Crystal & Symmetry & Method & Result \\
\hline
AgPt2S4 & P2/m & ML-r2SCAN & splitting of the top two valence bands 0.360 eV \\
Gd2Si2O7 & P4_12_12 & ML-r2SCAN & Pugh's ratio B/G 2.29 \\
TlCsP2Se6 & P-1 & ML-r²SCAN+rVV10 & cohesion energy calculated with SO coupling 3.00 eV per atom \\
Ta2Rh2InGa & I-42d & ML-r2SCAN & electron mass parallel to the c-axis 0.60 m0 \\